Surrogate-model predictions

| compound | functional | remark | work of separation [J/m2] |
|---|---|---|---|
| cuprite Cu<sub>2</sub>O (110)/tetragonal HgI<sub>2</sub> (001) | ML-estimated r2SCAN+rVV10 | - | 0.77 |
| Fd-3m LaNi2(111) on Im-3m W(110) | ML-estimated r2SCAN+rVV10 | - | 3.2 |
| trigonal SnS<sub>2</sub> (0001)/rhombohedral AgScO<sub>2</sub> (11-20) | ML-estimated r2SCAN+rVV10 | - | 0.46 |
| hexagonal NbB<sub>2</sub> (11-20)/hexagonal Ta<sub>4</sub>AlC<sub>3</sub> (0001) | ML-estimated r2SCAN+rVV10 | - | 4.76 |
| Pnma Pd3B(001) on Fd-3m Si(110) | ML-estimated r2SCAN+rVV10 | this method failed a lab check: work of separation | 3.16 |
| orthorhombic LaRh (010)/tetragonal Cu<sub>2</sub>CdSnS<sub>4</sub> (001) | ML-estimated r2SCAN+rVV10 | this method failed a lab check: work of separation | 2.33 |
| Cd (0001) deposited on Ca-ended CaSnO<sub>3</sub> (010) | ML-estimated r2SCAN+rVV10 | this method failed a lab check: a work of adhesion's change between two substrates | 0.72 |
| fcc Pb (110)/tetragonal Ni<sub>3</sub>P (110) | ML-estimated r2SCAN+rVV10 | - | 1.62 |
| rock-salt LiI (100)/tetragonal LaCuOS (102) | ML-estimated r2SCAN+rVV10 | - | 0.45 |
| cubic BaMoO<sub>3</sub> (111)/1:2 ordered perovskite Ba<sub>3</sub>MgNb<sub>2</sub>O<sub>9</sub> (0001) | ML-estimated r2SCAN+rVV10 | this method failed a lab check: work of separation | 2.5 |
| bcc Mo (111)/fcc Al (110) | ML-estimated r2SCAN+rVV10 | - | 4.46 |
| R-3m RbYS2(0001) on P-3m1 CaI2(0001) | ML-estimated r2SCAN+rVV10 | - | 0.17 |
| CsCl-type TbZn (111)/orthorhombic IrSi (101) | ML-estimated r2SCAN+rVV10 | - | 3.28 |
| hexagonal Pd<sub>2</sub>Si (11-21)/tetragonal Hf<sub>3</sub>Te<sub>2</sub> (001) | ML-estimated r2SCAN+rVV10 | - | 0.75 |
| rhombohedral BaSiF<sub>6</sub> (10-10)/monoclinic HfZrO<sub>4</sub> (001) [ferroelectric hafnia (100)] | ML-estimated r2SCAN+rVV10 | - | 0.66 |
| P-62m TaN(10-10) on I4/mmm Sr2TiO4(001) | ML-estimated r2SCAN+rVV10 | this method failed a lab check: work of separation | 1.95 |
| Nb (110) deposited on LaGaO<sub>3</sub> (010) | ML-estimated r2SCAN+rVV10 | this method failed a lab check: a work of adhesion's change between two substrates | 3.42 |
| rock-salt ThSe (100)/orthorhombic SrHfO<sub>3</sub> (101) | ML-estimated r2SCAN+rVV10 | this method failed a lab check: work of separation | 1.46 |
| Be(0001) on TiSi2(001) (C49 structure) | ML-estimated r2SCAN+rVV10 | this method has passed no lab check, and failed one on pairs that react | 2.42 |
| P63/mmc TaS2(0001) on R-3m CuGaO2(11-20) | ML-estimated r2SCAN+rVV10 | this method failed a lab check: work of separation | 0.66 |
| C40 TaGe<sub>2</sub> (10-10)/monoclinic Ga<sub>2</sub>Se<sub>3</sub> (010) | ML-estimated r2SCAN+rVV10 | this method failed a lab check: work of separation | 1.49 |
| P42/mnm MoO2(001) on Pm-3m HfIr3(100) | ML-estimated r2SCAN+rVV10 | - | 2.99 |
| P63/mmc Ru(10-11) on Pnma HfSi(110) | ML-estimated r2SCAN+rVV10 | - | 4.61 |
| trigonal TiS<sub>2</sub> (0001)/tetragonal ScPO<sub>4</sub> (100) | ML-estimated r2SCAN+rVV10 | - | 0.27 |
| fcc Pb (111)/hexagonal K<sub>3</sub>Bi (0001) | ML-estimated r2SCAN+rVV10 | this method failed a lab check: work of separation | 0.55 |
| hexagonal WC (10-11)/palmierite-type Ba<sub>3</sub>P<sub>2</sub>O<sub>8</sub> (0001) | ML-estimated r2SCAN+rVV10 | this method failed a lab check: work of separation | 0.76 |
| fcc Pt (111)/rock-salt ThP (100) | ML-estimated r2SCAN+rVV10 | - | 3.65 |
| trigonal CuScS<sub>2</sub> (11-20)/cubic TiNiSn (110) | ML-estimated r2SCAN+rVV10 | - | 1.68 |
| Fm-3m ErSb(100) on Pm-3m HoRh(110) | ML-estimated r2SCAN+rVV10 | - | 1.76 |
| orthorhombic BiInO<sub>3</sub> (100)/tetragonal CuInSe<sub>2</sub> (110) | ML-estimated r2SCAN+rVV10 | - | 0.98 |
| half-Heusler NbFeSb (110)/monoclinic BiSe<sub>2</sub> (100) | ML-estimated r2SCAN+rVV10 | - | 2.58 |
| cubic LaAlO<sub>3</sub> (100)/tetragonal SnO (001) | ML-estimated r2SCAN+rVV10 | - | 0.73 |